formula & symmetry & theory & formation energy [eV per atom] \\
\hline
Ac₂C₂N & P4/nmm, tetragonal & ML-r2SCAN+rVV10 & -0.6 \\
Ba3HgMg4 & P4/mmm & ML-DFT (r2SCAN) & -0.1 \\
MnCu₄Ir & P6₃mc, hexagonal & ML-DFT (r2SCAN) & -0.1 \\
Pd₂TlPb₃ & Fmm2, orthorhombic & ML-DFT (r2SCAN) & -0.2 \\
Hg₅Cu₇O₁₂ & I4̄, tetragonal & ML-r2SCANh & -0.5 \\
Cs₂KInF₆ & Fm3̄m, cubic & ML-r2SCAN+rVV10 & -3.1 \\
AgAuSb₂Te₄ & C2/c, monoclinic & ML-DFT (r2SCAN) & -0.1 \\
Zr6MoW3N6 & P-1 & ML-DFT (r2SCAN) & -1.3 \\